Estimates, from a fitted model

Columns: ML-estimated band gap [electron-volts]; ML-estimated enthalpy of formation ΔH_f [eV atom⁻¹]
Ba<sub>2</sub>Cr<sub>2</sub>O<sub>5</sub> | 1.85 -2.70
Sm<sub>0.2</sub>Ba<sub>1.564</sub>H<sub>2.529</sub>I | 2.84 -1.11
CeInO<sub>3</sub> (space group Pnma) | 2.56 -2.89
CuIn<sub>1.84</sub>Al<sub>0.16</sub>PSe<sub>2</sub> | 1.14 -0.50
cerium gallate | 2.53 -3.10
Cu4Ag9Sb3.84Ti0.16S12 | 1.68 -0.24
Ce<sub>8</sub>As<sub>2</sub>S<sub>15</sub> | 2.11 -2.02
Ge<sub>0.92</sub>Sn<sub>0.08</sub>Se | 1.10 -0.29
Sn<sub>0.18</sub>SePb<sub>0.82</sub> | 0.05 -0.48
Cu1.93Zn0.833Mn0.147Sn1.03Se4 | 1.07 -0.48
Ba<sub>6.99</sub>Sr<sub>0.01</sub>H<sub>12</sub>Br<sub>2</sub> | 3.51 -0.95
TlTaO<sub>1.8</sub>Se<sub>1.2</sub> | 0.99 -1.74
La<sub>3</sub>Zn<sub>0.9</sub>Cd<sub>0.1</sub>AlS<sub>7</sub> | 3.05 -2.01
AgAu<sub>0.1</sub>Cu<sub>0.9</sub>Ga<sub>2</sub>Se<sub>4</sub> | 1.64 -0.53
Mg<sub>0.84</sub>Zn<sub>0.16</sub>O | 6.37 -2.91
Mn<sub>1.1</sub>Co<sub>0.38</sub>Te<sub>1.62</sub> | 1.02 -0.43